Surrogate-model predictions

zinc(II) selenide, Zn-site P neighboring an interstitial H atom by ML-HSE06 => binding energy E_b (isolated defects minus complex) for neutral defects 2.15 eV
β-Ga2O3 (C2/m), Li on Ga's site next to interstitial O by ML-estimated HSE06 => binding energy E_b (isolated defects minus complex) for Li_Ga⁺ + Oᵢ⁺ -> (Li_Ga–Oᵢ)²⁺ 1.68 eV
wurtzite GaN (P63mc), Nb on Ga's site next to Si on Ga's site by ML-HSE06 => binding energy E_b (isolated defects minus complex) for E_F at the CBM 0.13 eV
α-Al2O3 (R-3c), La on Al's site next to Na on Al's site by ML-predicted HSE06 => binding energy E_b (isolated defects minus complex) for La_Al⁺ + Na_Al⁺ -> (La_Al–Na_Al)²⁺ 0.76 eV
monoclinic ZrO2 (P21/c), Al on Zr's site next to In on Zr's site by ML-estimated HSE06 => binding energy E_b (isolated defects minus complex) for Al_Zr⁻ + In_Zr⁻ -> (Al_Zr–In_Zr)²⁻ 0.02 eV
zircon (ZrSiO₄), Zr-site C neighboring O-site N by ML-estimated HSE06 => binding energy E_b (isolated defects minus complex) for C_Zr⁰ + N_O⁴⁺ -> (C_Zr–N_O)⁴⁺ 3.59 eV
rutile stannic oxide (#136), O-site N neighboring an interstitial N atom by ML-predicted HSE06 => binding energy E_b (isolated defects minus complex) for E_F at midgap 1.72 eV
silicon, interstitial Mn atom neighboring an interstitial Ni atom by surrogate HSE06 => binding energy E_b (isolated defects minus complex) for neutral defects 0.34 eV
zinc(II) oxide, Zn-site Re neighboring an interstitial Co atom by surrogate HSE06 => binding energy E_b (isolated defects minus complex) for Re_Zn²⁺ + Coᵢ⁺ -> (Re_Zn–Coᵢ)³⁺ -1.05 eV
magnesia, interstitial C atom neighboring an interstitial Li atom by ML-HSE06 => binding energy E_b (isolated defects minus complex) for E_F at midgap 0.19 eV
bixbyite In2O3 (Ia-3), Sc on In's site next to interstitial Fe by surrogate HSE06 => binding energy E_b (isolated defects minus complex) for Fermi level at the host's own trapped hole's level 0.05 eV
tetragonal STO, Sr-site Mg neighboring Ti-site W by ML-predicted HSE06 => binding energy E_b (isolated defects minus complex) for Mg_Sr⁰ + W_Ti⁰ -> (Mg_Sr–W_Ti)⁰ -0.06 eV
indium(III) phosphide, P-site Ga neighboring In-site Ge by surrogate HSE06 => binding energy E_b (isolated defects minus complex) for Ga_P⁺ + Ge_In⁺ -> (Ga_P–Ge_In)²⁺ 0.21 eV
zinc-blende CdTe (F-43m), Mg on Cd's site next to Sc on Cd's site by ML-predicted HSE06 => binding energy E_b (isolated defects minus complex) for E_F at midgap 0.04 eV
rhombohedral LAO (#167), Al-site Ca neighboring O-site P by ML-estimated HSE06 => binding energy E_b (isolated defects minus complex) for Ca_Al⁻ + P_O⁷⁺ -> (Ca_Al–P_O)⁶⁺ 2.41 eV
4H-silicon carbide, antisite C on the Si sublattice neighboring C-site In by ML-HSE06 => binding energy E_b (isolated defects minus complex) for C_Si⁰ + In_C⁻ -> (C_Si–In_C)⁻ 1.74 eV
InGaZnO4 (P2/m), Al on Zn's site next to Li on In's site, an ordered alloy by ML-HSE06 => binding energy E_b (isolated defects minus complex) for E_F at the VBM -0.18 eV
BN (F-43m), Hf on B's site next to Ta on B's site by ML-estimated HSE06 => binding energy E_b (isolated defects minus complex) for Hf_B⁺ + Ta_B²⁺ -> (Hf_B–Ta_B)³⁺ -1.01 eV
germanium, Cu substitutional neighboring a Si substitutional by estimated HSE06 => binding energy E_b (isolated defects minus complex) for neutral defects -0.01 eV
ZnTe (F-43m), La on Zn's site next to interstitial Na by estimated HSE06 => binding energy E_b (isolated defects minus complex) for La_Zn⁺ + Naᵢ⁺ -> (La_Zn–Naᵢ)²⁺ -0.18 eV
2H-tungsten disulphide (#194), S-site O neighboring S-site Se by ML-HSE06 => binding energy E_b (isolated defects minus complex) for neutral defects 0.01 eV
hafnia (#29), Hf-site Ta neighboring an interstitial Cr atom by ML-HSE06 => binding energy E_b (isolated defects minus complex) for Ta_Hf⁻ + Crᵢ⁻ -> (Ta_Hf–Crᵢ)²⁻ 0.9 eV
beta-silicon nitride, Si-site Be neighboring Si-site Cd by ML-estimated HSE06 => binding energy E_b (isolated defects minus complex) for Be_Si⁻ + Cd_Si⁰ -> (Be_Si–Cd_Si)⁻ 0.93 eV
cubic scandia (#206), O-site Ga neighboring O-site P by ML-HSE06 => binding energy E_b (isolated defects minus complex) for Ga_O³⁻ + P_O⁻ -> (Ga_O–P_O)⁴⁻ -0.06 eV